Surrogate-model predictions

Formula & Method & Remark & Interfacial work of separation [J/m^2] \\
\hline
Sc(0001) in contact with AlF3(01−12) & ML-estimated r2SCAN+rVV10 & this method failed a lab check: a work of adhesion's change between two substrates & 1.39 \\